| formula | functional | valence offset (film less substrate) [eV] |
|---|---|---|
| Ar (110) [Fm-3m]/BaSnO3 (110) [Pm-3m] heterointerface | ML-r2SCAN+rVV10 with HSE06 band edges | -3.57 |
| LiB3O5 (100) [Pna2_1]/Ca2Sn (101) [Pnma] heterointerface | ML-r2SCAN+rVV10 with HSE06 band edges | -6.13 |